Machine-learning estimates, not calculations

Crystal; Theory; Remark; Work of separation [J m-2]
P63/mmc NbSe2(0001) on P42/mnm FeGa3(111); surrogate r²SCAN+rVV10; this method failed a lab check: work of separation; 1.3
P63/mmc Ru(10-11) on I41/amd YPO4(110); surrogate r²SCAN+rVV10; this method failed a lab check: work of separation; 1